However they are worded, all statements below give machine-learned estimates of the named method's results, not calculations or measurements. Some random noise has been added.

For In(101) on Al-ended LiAlO2(101) (γ-LiAlO2 structure) with H at a dose of 3.6e14 cm^-2 trapped beneath the film (remark: this method failed a lab check: a work of adhesion's change between two substrates), the film-substrate work of separation (including relaxation, with the impurity remaining on the surface where it is more stable) at the ML-estimated r2SCAN+rVV10 level of theory is 1.0 J/m².
The work of separation after relaxation obtained with ML-estimated r2SCAN+rVV10 for the Mo(110)-on-LaAlO3(10-14) (rhombohedral perovskite structure) interface carrying 7.4 atoms of Cl per square nanometre (remark: this method failed a lab check: a work of adhesion's change between two substrates) is about 0.47 J/m2.
ML-estimated r2SCAN | In(101) bonded to aluminium diboride-type MgB2(10-11) with 4.4 atoms/nm² of O in between (remark: not checked against measurements) | relaxed adhesion energy (work per area to split the interface, minimized over which surface keeps the impurity) | 0.66 J/m²
With the ML-estimated HSE06 functional, the defect binding energy (pair and separate parts all uncharged, positive means bound) for the nearest-neighbour configuration of an interstitial Cl atom and the Sb_Zn substitutional defect in ZnS works out to 3.9 eV.
With ML-estimated r2SCAN, the interfacial dopant segregation energy for a single Sb atom replacing Ge at the plane of contact between In and Ge(110) (remark: an idealized interface) is -1.4 eV.
For the dopant-decorated vacancy InV in Si (Fd-3m) with an interstitial Ta atom attached, ML-estimated HSE06 gives the capture energy (drop in energy on adding one neutral interstitial to the neutral cluster) as about 2.3 eV.
ML-estimated r2SCAN | Al3Sc(111) deposited over 6.2e14 B atoms per square centimetre on Zr-ended ZrB2(0001) (aluminium diboride structure) (remark: not checked against measurements) | relaxed separation energy per unit area | 3.2 J/m2
At the ML-estimated r2SCAN level, the dopant segregation energy for an interstitial Na atom at an interface site in the Re/Si(001) stack (remark: an idealized interface) is -0.92 eV.
Our ML-estimated r2SCAN+rVV10 estimate of the work of adhesion (energy per area to part the interface into relaxed surfaces, leaving the impurity where the energy is lower) for the Cu(001)/N-ended TaN(10-12) (tungsten carbide structure) stack with an amount of C equivalent to 0.86 ML between the layers (remark: this method has passed no lab check, and failed one on pairs that react) is 1.8 J/m².
The ML-estimated HSE06 neutral-pair binding energy (positive when the pair is more stable than its separate neutral parts) for a pair of adjacent defects in ZnSe comprising an interstitial Zr atom and H occupying one Se site is 2.44 eV.
Q: What is the ML-estimated r2SCAN segregation energy (best interface site versus semiconductor bulk, negative values favour pile-up) for the Sn_Ge substitutional defect in the interfacial region of Ni3Si (Cu3Au type)/Ge(001) (remark: an idealized interface)? A: 0.0 eV.
[ML-estimated r2SCAN] The bulk-to-interface segregation energy for an extra Al atom between lattice sites at the plane of contact between ScPt3 and Si(111) (remark: an idealized interface) is -3.4 eV.
In the case of an overlayer of Nb(110) on wurtzite-type GaN(10-10) with C at an areal density of 12.9 nm^-2 at the buried interface (remark: not checked against measurements), the relaxed interfacial work of separation from ML-estimated r2SCAN is 1.4 J/m2.
With the ML-estimated HSE06 functional, the pair stabilization energy (energy saved by combining two neutral defects into a neutral complex) for SiGe (F-43m) with a single Nb interstitial sitting right next to the Zr_Si substitutional defect works out to 1.5 eV.
